ML-r2SCAN meta-GGA predicts that Ba2Sr3LiIrO10 (P-6c2, no. 188) has an E(VB) − E(VB−1) in the spin channel of the valence-band maximum of 0.004 eV.

ML-r2SCAN meta-GGA predicts that Sn2Cd3 (I4/mmm, no. 139) has a reflectivity at 550 nm of 76.8 %.

ML-r2SCAN+rVV10 predicts that Ag2CaTiSe4 (Pm, no. 6) has a lattice vibrational free energy at 200 K of -11.0 meV atom⁻¹.

ML-r2SCAN meta-GGA predicts that HfGe2Nb3 (P4/mmm) has a real part of the dielectric function at 633 nm of -0.5.

ML-r2SCAN meta-GGA predicts that Mg3PdIn3 (Cmmm, no. 65) has a square root of the mean-square Fermi velocity of 9.9 ×10⁵ m/s.

ML-r2SCAN shifted to the HSE06 gap gives La2CeTlVO9 (C2/c) a predicted offset of the absorption onset above the band gap of 0.114 eV.

ML-r2SCAN meta-GGA predicts that Mg3Au3In2 (Pmmm, no. 47) has a lowest principal unscreened plasma frequency of 7.53 eV.

ML-r2SCAN+rVV10 and r2SCAN gives Ag3NbTe4 (P-43m, no. 215) a highest polar longitudinal optical phonon frequency of 231 cm-1.

ML-r2SCAN meta-GGA predicts that In6C2PS3 (C2/m, no. 12) has a resistivity–mean free path product along the best axis of 25.9 ×10⁻¹⁶ Ω m².

ML-r2SCAN meta-GGA gives Zn16O7N17 (P3m1, no. 156) a net magnetization of 0.006 Bohr magnetons per atom.

ML-r2SCAN meta-GGA predicts that ordered SrAl0.5Ga0.5SiPt2 (P3m1, no. 156) has a Debye temperature θD of 235 K.

ML-r2SCAN+rVV10 predicts that Pnnm RuP2(101) on P42/nmc ZrO2(001) has a minimum atom–atom distance between film and substrate of 1.74 Å.